Surrogate-model predictions

Task: estimate the estimated HSE06 result for a single I atom replacing O and the Lu_Zn substitutional defect side by side in B4 ZnO.
Answer: stabilization energy of the pair in I_O(+1) + Lu_Zn(+1) → I_O–Lu_Zn(+2) -0.57 eV

Q: What does surrogate HSE06 give for the Na_W substitutional defect and substitutional Te on the S site on neighbouring sites in 2H-WS2 in P63/mmc?
A: The binding energy (positive if they attract) (Na_W(-1) + Te_S(0) → Na_W–Te_S(-1)) is 0.71 eV.

Q: What does ML-predicted HSE06 give for a complex of substitutional Sn on the Zr sublattice and an extra, interstitial H atom in ZrSiO4 in I41/amd?
A: The stabilization energy of the pair in Sn_Zr(0) + H_i(+1) → Sn_Zr–H_i(+1) is 0.1 eV.

Q: What does estimated HSE06 give for Be on Ga's site next to Be on Zn's site in InGaZnO4 in P2/m (an ordered alloy)?
A: The neutral binding energy is 0.1 eV.